ML estimates for materials that may not exist

compound	method	result
In0.3125Al0.6875As0.8125Sb0.1875/Al0.75Ga0.25As on InP(001)	ML-HSE06 + SOC	estimated energy gap of In<sub>0.3125</sub>Al<sub>0.6875</sub>As<sub>0.8125</sub>Sb<sub>0.1875</sub> 1.53 eV
AlAs<sub>1−x</sub>P<sub>x</sub> (x = 0.375)/In<sub>x</sub>Al<sub>1−x</sub>P (x = 0.6875) grown on GaAs(001)	ML-HSE06 + SOC	estimated energy gap of AlAs<sub>0.625</sub>P<sub>0.375</sub> 1.93 eV
In0.125Ga0.875Sb/Al0.4375Ga0.5625As0.4375Sb0.5625 on GaSb(001)	ML-HSE06 + SOC	estimated energy gap of In<sub>0.125</sub>Ga<sub>0.875</sub>Sb 0.450 eV
InP/In0.375Ga0.625P on Al0.125Ga0.875As(001)	ML-HSE06 + SOC	estimated energy gap of InP 1.41 eV